D8m V5Si3(101) contact to orthorhombic YCuS2(100) by ML-r2SCAN+rVV10 with HSE06 band edges (remark: this method failed a lab check) => electron barrier height 0.80 eV
LaPrNi4As4 [P4/mmm] by ML-DFT (r2SCAN) => bulk modulus B 105 GPa
CaIn2GeN4 [P1] by ML-DFT (r2SCAN) (remark: without LO-TO splitting) => highest phonon wavenumber at q = 0 (without LO–TO splitting) 730 cm-1
amorphous Si39Sb26Al19Sn16 oxide by ML-DFT (r2SCAN) (remark: a learned potential made the glass) => zero-frequency dielectric constant 7.9